Estimates, from a fitted model

For each compound: ML-estimated elastic constant C13 [gigapascals]; ML-estimated atomic volume Ω [Å^3]; ML-estimated Debye temperature Θ_D [K]; ML-estimated enthalpy of formation from the elements [eV per atom]; ML-estimated rigidity [GPa]
MnNdTeO6 (space group P-31c, #163), 92 13.01 420 -2.27 57
CaGe2Pt2 (space group I4/mmm, #139), 106 18.47 200 -0.78 24.8
F2, 2.73 15.15 160 -0.22 3.52
Co2TmSi2 (space group I4/mmm, #139), 99 14.46 440 -0.76 94
Li0.88Ge0.12, 10.0 17.71 370 -0.16 11.6
V5SiGe2, 76 13.78 540 -0.51 105
AlS (space group P-6m2, #187), 10.2 21.3 320 -1.24 20.4
SrH2O2, 10.4 11.96 340 -2.01 19.6
MoB0.591P1.379, 140 13.31 630 -0.60 139
SnAgAlSe4, 28.7 26.1 200 -0.60 17.1
Al3Ir, 64 15.18 390 -0.70 73
LaAgSe2, 42.7 25.7 210 -1.49 24.4
Fe5Sn3 (space group P63/mmc, #194), 38.5 15.66 290 -0.03 42.4
KHSeO4, 15.0 14.88 270 -1.27 11.8
Be2Si0.75Ge0.25O4, 108 8.98 880 -3.02 98
Gd2LaSi2, 40.0 25.7 270 -0.81 40.8
FePSe4, 13.8 23.8 190 -0.29 15.0
CaSn2, 24.6 29.1 230 -0.51 22.9
Si3Sb0.5N3.5 (space group P63, #173), 91 12.27 710 -1.04 100
AsGa3, 36.9 20.6 270 -0.14 33.5
ScAgS2, 54 19.86 260 -1.43 26.6
Ti1.19Ge0.81, 66 16.15 470 -0.73 88
FeH2 (space group P42/mnm, #136), 76 6.23 640 0.00 70
Bi0.8P0.2, 27.2 31.5 130 0.03 15.1